Surrogate-model predictions

Formula, Symmetry, Case, Functional, Result
zinc-blende ZnTe, -, single Zn vacancy and Fe substituting for Zn on neighbouring sites, ML-predicted HSE06, equilibrium binding energy at mid-gap 0.03 eV
wurtzite GaN, -, O-on-N substitution paired with the Ti-on-Ga substitution at nearest-neighbour distance, ML-estimated HSE06, stabilization energy of the pair in O_N(+1) + Ti_Ga(0) → O_N–Ti_Ga(+1) 0.24 eV
rutile GeO2, -, complex of substitutional carbon on the oxygen sublattice and substitutional cadmium on the germanium sublattice, ML-predicted HSE06, "complex binding energy, C_O(+4) + Cd_Ge(0) → C_O–Cd_Ge(+4) 4.92 eV"
4H-SiC, -, F-on-Si substitution directly beside a vacancy left by a missing C atom, ML-HSE06, binding energy of the complex formed via F_Si(0) + v_C(0) → F_Si–v_C(0) 3.78 eV
h-BN, P63/mmc, silicon substituting for boron paired with a fluorine interstitial, surrogate HSE06, binding energy (positive if they attract) (between neutral defects) 4.57 eV
2H-MoS2, P63/mmc, complex of a single Sr atom replacing Mo and P on the S sublattice at nearest-neighbour separation, ML-HSE06, binding energy (Fermi level at the conduction band's bottom) -0.94 eV
zircon (ZrSiO4), -, substitutional Se on the O site directly beside F substituting for O, estimated HSE06, binding energy (attraction positive) for F_O(+1) + Se_O(+2) → F_O–Se_O(+3) -0.31 eV
β-Si3N4, -, Li on Si's site next to Ti on Si's site, ML-predicted HSE06, binding energy with pair and constituents neutral 0.45 eV
monoclinic HfO2, P21/c, complex of the Nb_Hf substitutional defect and Ta occupying one Hf site at nearest-neighbour separation, ML-estimated HSE06, neutral-state association energy 0.37 eV
cubic In2O3, -, nearest-neighbour configuration of S at a site normally held by O and W substituting for In, ML-HSE06, binding energy (positive if they attract) (between neutral defects) -0.03 eV
wurtzite AlN, -, Na_Al substitutional defect as a nearest neighbour of substitutional Zn on the Al site, ML-HSE06, binding energy of the pair in charge state -1 0.4 eV
Ge-I, -, Te at a site normally held by Ge and Si on the Ge sublattice side by side, ML-HSE06, binding energy (positive if they attract) (Si_Ge(0) + Te_Ge(+2) → Si_Ge–Te_Ge(+2)) -0.08 eV